# Predictions of a model fitted to DFT for possibly hypothetical materials (not first-principles results)

We ran ML-r²SCAN on TiW₂O₈ in P2₁3 and found that its bulk modulus is 89 GPa.